crystal	method	remark	work of separation [J/m2]
tetragonal Pt3Ge(211)/cubic GaAs(110) junction	ML-r2SCAN+rVV10	this method failed a lab check	1.9
tetragonal CuAl2(101)/hexagonal Ti5Si3(0001) junction	ML-r2SCAN+rVV10	this method failed a lab check	3.2
monoclinic AlNbO4(001)/tetragonal TiGa3(001) junction, coincidence cell 4	ML-r2SCAN+rVV10	this method failed a lab check	1.2
tetragonal CoPt(101)/tetragonal V8N(110) junction, coincidence cell 3	ML-r2SCAN+rVV10	this method failed a lab check	5.2